{"compound": "BaAu2GeSb3S", "space_group": "P1", "method": "ML-r2SCAN+rVV10", "remark": "without LO-TO splitting", "highest phonon wavenumber at q = 0 (without LO–TO splitting) [cm-1]": 301}
{"compound": "Ca5Sc2Al4Sn2Rh2", "space_group": "P4/m", "method": "ML-DFT (PBEsol)", "bulk modulus [GPa]": 58}
{"compound": "Ba6NaBiRu3O15", "space_group": "P-1", "method": "ML-hybrid DFT (HSE06)", "low-frequency dielectric constant": 25}
{"compound": "Pt2Ge3O8(010) slab", "space_group": "C2/m", "method": "ML-DFT (r2SCAN)", "VBM depth below vacuum [eV]": 5.8}
{"compound": "Si(110)–Ag3In interface, with segregated Ge", "method": "ML-DFT (r2SCAN)", "interfacial energy [J/m2]": 0.9}
{"compound": "Hf2Ta2BeAl2Rh", "space_group": "Pmc2_1", "method": "ML-DFT (r2SCAN)", "plasma frequency ω_p [eV]": 3.0}
{"compound": "Ag2InGaTe2Se2", "space_group": "Pc", "system": "carriers: holes", "method": "ML-HSE06 with spin-orbit coupling where it matters, averaged at 300 K, over all directions", "⟨m_h*⟩ (HSE06) [mₑ]": 0.5}
{"compound": "TaNi2SSe2", "space_group": "P2_1/m", "method": "ML-r2SCAN+rVV10", "formation energy [eV per atom]": -0.7}
{"compound": "a-SiO2/a-HfO2 interface with Pr–Nb oxide interlayer (cation ratio 75:25)", "method": "ML-DFT (r2SCAN)", "remark": "a learned potential made the glass; this method failed a lab check; the HfO2 is largely crystalline", "threshold voltage shift [V]": -0.46}
{"compound": "Sc2Pt on InGaAs2(001)", "method": "ML-r2SCAN with HSE06 band edges", "remark": "this method failed a lab check", "barrier height Φ_Bn [eV]": -0.3}
{"compound": "a-Fe55B41P4", "method": "ML-DFT (r2SCAN)", "remark": "a learned potential made the glass; the modulus is about 15% above a fully relaxed glass's", "elastic modulus (E) [GPa]": 226}
{"compound": "amorphous SiO2/HfO2 with a mixed-oxide dipole layer (50% Ba, 50% La, 10.9×10¹⁴ cations/cm²)", "method": "ML-DFT (r2SCAN)", "remark": "a learned potential made the glass; this method failed a lab check; the HfO2 is largely crystalline", "threshold voltage shift [V]": -1.06}
{"compound": "Mg3CaTe3Se", "space_group": "R3m", "method": "ML-HSE06+D3", "formation energy [eV per atom]": -1.3}
{"compound": "Ba2TiO4", "space_group": "P4_322", "method": "ML-hybrid DFT (HSE06)", "electronic part of the relative permittivity (ε_el)": 3.9}
{"compound": "Cu3Au(111)/1L-PdS2 contact", "method": "ML-r2SCAN+rVV10", "unrelaxed interfacial cleavage energy [J/m2]": 1.0}
{"compound": "C20H10Cl2N2", "space_group": "Cc", "method": "ML-r2SCAN and r2SCAN+rVV10", "low-frequency dielectric constant": 4.3}
{"compound": "BaVO3Br", "space_group": "Pnma", "system": "T = 300 K", "method": "ML-DFT (r2SCAN)", "isotope-pure lattice thermal conductivity (LTC) [W m-1 K-1]": 2.0}
{"compound": "SrSnTeO6", "space_group": "P312", "system": "V(Sn)", "method": "ML-r2SCAN with HSE06 band edges", "remark": "further charges may be stable", "(0/−1) charge transition level above the VBM [eV]": 2.6}
{"compound": "β-Ga2O3(-201)–PdCoO2 interface", "method": "ML-DFT (r2SCAN)", "interfacial energy [J/m2]": 0.4}
{"compound": "BaTa2O6(10-11) slab", "space_group": "P-31m", "method": "ML-DFT (r2SCAN)", "VBM depth below vacuum [eV]": 7.2}
{"compound": "AgRhS2(11-20) slab", "space_group": "P3m1", "method": "ML-DFT (r2SCAN)", "VBM depth below vacuum [eV]": 5.5}
{"compound": "SrSc3InMg2(001) slab", "space_group": "P4/nmm", "method": "ML-DFT (r2SCAN)", "E_vac − E_F [eV]": 2.4}
{"compound": "NiNbSbO6", "space_group": "P4_2nm", "method": "ML-hybrid DFT (HSE06)", "electronic part of the relative permittivity (ε_el)": 4.7}
{"compound": "interface of β-AlGaO3 with β-Al0.5In0.25Ga1.25O3, coherently strained to (−201)-oriented β-In0.25Ga1.75O3", "method": "an ML model of a dielectric-dependent hybrid + spin-orbit coupling", "remark": "this method failed a lab check", "barrier height for holes going from β-AlGaO3 to β-Al0.5In0.25Ga1.25O3 [eV]": -0.3}